ML-r2SCAN with HSE06's shift gives non-crystalline Mg₀.₄₂Si₀.₂₉B₀.₂Al₀.₀₉O₁.₄₄ (remark: a learned potential made the glass; this method failed a lab check) a predicted optical band gap Eg from the Tauc plot of 6.05 eV.

ML-r2SCAN meta-GGA gives post-spinel magnesium manganese(III) oxide [#57] an ε_inf of 5.33.